Estimated by a model fitted to DFT

Q: What does ML-estimated r2SCAN+rVV10 give for lead titanate (100) (P4mm) on lead sulfide (110) (Fm-3m)?
A: The work of separation is 0.8 J/m².

Q: What does ML-estimated r2SCAN+rVV10 give for Ti5Te4(110) (I4/m) on iridium monosilicide (011) (Pnma)?
A: The work of separation is 1.5 J/m².

Q: What does ML-estimated r2SCAN+rVV10 give for Hf3AlN(010) (Cmcm) on tungsten carbide (10-11) (P-6m2)?
A: The work of separation is 4.3 J/m².

Task: estimate the ML-estimated r2SCAN+rVV10 result for Pmmm KAuO2(010) on P4/nmm LaOBr(001).
Answer: work of separation 0.2 J/m²

Q: What does ML-estimated r2SCAN+rVV10 give for tantalum(110) (Im-3m) on ditellurium pentoxide (001) (P2_1) (remark: this method failed a lab check: work of separation)?
A: The work of separation is 3.7 J/m².

Task: estimate the ML-estimated r2SCAN+rVV10 result for PtSn2(110) (Fm-3m) on iridium(100) (Fm-3m).
Answer: work of separation 3.4 J/m²

Task: estimate the ML-estimated r2SCAN+rVV10 result for titanium(10-10) (P6_3/mmc) on HfIr3(100) (Pm-3m).
Answer: work of separation 6.5 J/m²

Q: What does ML-estimated r2SCAN+rVV10 give for magnesium niobate (100) (Pbcn) on magnesium heptaboride (001) (Imma)?
A: The work of separation is 1.6 J/m².

Task: estimate the ML-estimated r2SCAN+rVV10 result for beryllium(10-10) (P6_3/mmc) on V2GaC(0001) (P6_3/mmc).
Answer: work of separation 4.6 J/m²

Q: What does ML-estimated r2SCAN+rVV10 give for Fm-3m Ag(111) on I222 Ag2BaSnS4(001) (remark: this method failed a lab check: work of separation)?
A: The work of separation is 0.7 J/m².

Q: What does ML-estimated r2SCAN+rVV10 give for platinum(100) (Fm-3m) on zirconia(100) (P4_2/nmc) (remark: this method failed a lab check: work of separation)?
A: The work of separation is 1.5 J/m².

Task: estimate the ML-estimated r2SCAN+rVV10 result for I4/mcm Nb5Ge3(211) on Fm-3m Co(110).
Answer: work of separation 4.1 J/m²

Task: estimate the ML-estimated r2SCAN+rVV10 result for LiTl(100) (Pm-3m) on beryllium selenide (100) (F-43m) (remark: this method failed a lab check: work of separation).
Answer: work of separation 1.1 J/m²

Task: estimate the ML-estimated r2SCAN+rVV10 result for VFeSb(100) (F-43m) on LaAsTe(001) (Pnma).
Answer: work of separation 1.8 J/m²

Q: What does ML-estimated r2SCAN+rVV10 give for copper(111) (Fm-3m) on tantalum monoboride (010) (Cmcm)?
A: The work of separation is 4.2 J/m².

Task: estimate the ML-estimated r2SCAN+rVV10 result for Zr2Se(010) (Pnnm) on scandium oxysulfide (0001) (P6_3/mmc) (remark: this method failed a lab check: work of separation).
Answer: work of separation 1.5 J/m²